# ML estimates for known or invented materials (not simulated directly)

- BaZn2Si2O7 (Cmcm), Cu on Si's site: ML-HSE06 hybrid DFT (remark: further charges may be stable) transition level above valence band (+1/0) 0.33 eV
- InAl3As4 (P-43m), interstitial Al: ML-r²SCAN+rVV10 with HSE06 band edges (remark: further charges may be stable) transition level above valence band (+1/0) 2.05 eV
- cubic Al2Sr3O6, Al vacancy: ML-HSE06 hybrid DFT (remark: further charges may be stable) transition level above valence band (+1/0) 1.31 eV
- M-type TaTbO4, Co substituting for Ta: ML-r²SCAN with HSE06 band edges (remark: further charges may be stable; 4f levels left out) transition level above valence band (+1/0) 0.95 eV
- Y3Au3Sb4 (I-43d), La on Au's site: ML-HSE06 hybrid DFT (remark: further charges may be stable) transition level above valence band (+1/0) 0.86 eV
- AgCuCdSiTe4 (I-4), Cd on Ag's site: ML-r²SCAN+rVV10 with HSE06 band edges (remark: further charges may be stable) transition level above valence band (+1/0) 1.12 eV
- Zr3GeO8 (C222), Zr vacancy: ML-HSE06 hybrid DFT (remark: further charges may be stable) transition level above valence band (+1/0) 1.39 eV
- MgBi2S4 (Fd-3m), Bi on Mg's site: ML-r²SCAN with HSE06 band edges (remark: further charges may be stable) transition level above valence band (+1/0) 1.90 eV
- CdCu2GeSeS3 (P21), K substituting for S: ML-HSE06 hybrid DFT (remark: further charges may be stable) transition level above valence band (+1/0) 1.09 eV
- NaCd2GaSe4 (I-42m), Ga on Cd's site: ML-r²SCAN+rVV10 with HSE06 band edges (remark: further charges may be stable) transition level above valence band (+1/0) 2.01 eV
- Rh2Ge3Se3 (R-3), Ag on Se's site: ML-r²SCAN with HSE06 band edges (remark: further charges may be stable) transition level above valence band (+1/0) 0.05 eV
- Ca6SiGe3As8 (C2/c), As vacancy: ML-DD-RSH-CAM (remark: further charges may be stable) transition level above valence band (+1/0) 1.29 eV
- BaGe2O5 (Cmce), H substituting for O: ML-r²SCAN with HSE06 band edges (remark: further charges may be stable) transition level above valence band (+1/0) 3.74 eV
- MgZn4Se5 (I-4m2), interstitial Se: ML-r²SCAN with HSE06 band edges (remark: further charges may be stable) transition level above valence band (+1/0) 0.45 eV
- TiCa4O5 (Cmcm), O vacancy: ML-DD-RSH-CAM (remark: further charges may be stable) transition level above valence band (+1/0) 1.50 eV
- alpha-Mg2GeO4, Sb substituting for Ge: ML-HSE06 hybrid DFT (remark: further charges may be stable) transition level above valence band (+1/0) 3.71 eV
- CoSnS (P21/c), Co vacancy: ML-r²SCAN with HSE06 band edges (remark: further charges may be stable) transition level above valence band (+1/0) 0.23 eV
- Ga2ZnGeN4 (Pc), As substituting for Ge: ML-DD-RSH-CAM (remark: further charges may be stable) transition level above valence band (+1/0) 3.48 eV
- HfLaSbO5 (P-4), Cl substituting for O: ML-HSE06 hybrid DFT (remark: further charges may be stable) transition level above valence band (+1/0) 2.72 eV
- SnCdCu2S4 (I-42m), Gd substituting for Cd: ML-r²SCAN with HSE06 band edges (remark: further charges may be stable; 4f levels left out) transition level above valence band (+1/0) 1.06 eV
- CsH (Fm-3m), Cs interstitial: ML-HSE06 hybrid DFT (remark: further charges may be stable) transition level above valence band (+1/0) 3.32 eV
- Ti2La2O7 (C2/m), Nb substituting for Ti: ML-DD-RSH-CAM (remark: further charges may be stable) transition level above valence band (+1/0) 5.62 eV
- Bi6ZnO15P2 (C2), N substituting for O: ML-HSE06 hybrid DFT (remark: further charges may be stable) transition level above valence band (+1/0) 0.38 eV
- Ba3Sn2 (P43212), N on Sn's site: ML-DD-RSH-CAM (remark: further charges may be stable) transition level above valence band (+1/0) 0.38 eV